CdMg$_{2}$O$_{3}$ (space group Cc) was studied in ML-DFT (r2SCAN), where its largest electromechanical coupling k_t² equals 5.66 %.